# Values estimated by a neural network (not simulated directly)

La3Bi5O12 (space group P1), missing Bi atom by ML-r2SCAN with HSE06 band edges (remark: further charges may be stable) => transition level ε(+1/0) measured from the VBM 0.96 eV
CaSeO4 (space group I41/a), interstitial Li by ML-r2SCAN with HSE06 band edges (remark: further charges may be stable) => transition level ε(+1/0) measured from the VBM 4.38 eV
Al4GeC4 (space group P63mc), native C interstitial by ML-r2SCAN with HSE06 band edges (remark: further charges may be stable) => transition level ε(+1/0) measured from the VBM 1.01 eV
Ba2RaCaThP4 (space group P2), missing P atom by ML-hybrid DFT (HSE06) (remark: further charges may be stable) => transition level ε(+1/0) measured from the VBM 1.05 eV
Ag2SO3 (space group P21/c), F-on-Ag substitution by ML-r2SCAN with HSE06 band edges (remark: further charges may be stable) => transition level ε(+1/0) measured from the VBM 0.88 eV
C14H20Se4 (space group P21/c), interstitial C by ML-r2SCAN with HSE06 band edges (remark: further charges may be stable) => transition level ε(+1/0) measured from the VBM 0.84 eV
Lu2O3 (space group P-3m1), missing O atom by ML-r2SCAN with HSE06 band edges (remark: further charges may be stable) => transition level ε(+1/0) measured from the VBM 4.13 eV
TiS2 (space group P-3m1), Cl-on-S substitution by ML-hybrid DFT (HSE06) (remark: further charges may be stable) => transition level ε(+1/0) measured from the VBM 0.58 eV
HgMg3Te4 (space group Pmn21), antisite Te on the Hg sublattice by ML-DD-RSH-CAM (remark: further charges may be stable) => transition level ε(+1/0) measured from the VBM 0.81 eV
Al2O3 (space group R-3c), Cr on Al's site by ML-hybrid DFT (HSE06) (remark: further charges may be stable) => transition level ε(+1/0) measured from the VBM 1.41 eV
ZnHfO3 (space group R-3), interstitial H by ML-hybrid DFT (HSE06) (remark: further charges may be stable) => transition level ε(+1/0) measured from the VBM 4.65 eV
MgZn7Se8 (space group F-43m), native Se interstitial by ML-r2SCAN with HSE06 band edges (remark: further charges may be stable) => transition level ε(+1/0) measured from the VBM 0.44 eV